Surrogate-model predictions

formula  method  remark  result
TbMg(100) [Pm$\bar{3}$m]/BaZnO$_2$(01$\bar{1}$2) [P3$_1$21] interface  ML-estimated r2SCAN+rVV10  this method failed a lab check: work of separation  interface separation energy 2.24 J/m²
NdGa$_2$(10$\bar{1}$1) [P6/mmm]/Cu$_3$Sn(021) [Pmmn] interface  ML-estimated r2SCAN+rVV10  -  interface separation energy 2.16 J/m²
Pr(0001) [P6$_3$/mmc]/K(110) [Im$\bar{3}$m] interface  ML-estimated r2SCAN+rVV10  -  interface separation energy 0.59 J/m²
Pnma Sr2Sn(100) on Pnma SrCO3(101)  ML-estimated r2SCAN+rVV10  -  interface separation energy 1.13 J/m²
Pm-3m ScPt(110) on P3121 GaPO4(10-10)  ML-estimated r2SCAN+rVV10  this method failed a lab check: work of separation  interface separation energy 1.46 J/m²
AuSn(0001) [P6$_3$/mmc]/TiGa$_3$(112) [I4/mmm] interface  ML-estimated r2SCAN+rVV10  -  interface separation energy 2.1 J/m²
IrSi(011) covered by CoAl(110)  ML-estimated r2SCAN+rVV10  this method has passed no lab check, and failed one on pairs that react  work of interfacial separation per unit area 3.43 J/m²
Ta$_2$C(10$\bar{1}$0) [P$\bar{3}$m1]/CdO(100) [Fm$\bar{3}$m] interface  ML-estimated r2SCAN+rVV10  this method failed a lab check: work of separation  interface separation energy 3.41 J/m²